{"compound": "Li₁₃Ti₁₅C₁₃₅", "space_group": "Cmmm", "method": "ML-r2SCAN", "net spin moment [μB/atom]": 0.001}
{"compound": "Zr4Sc3Be2Fe3O16", "space_group": "P2/c", "method": "ML-r2SCAN", "estimated minimum direct band gap [eV]": 0.65}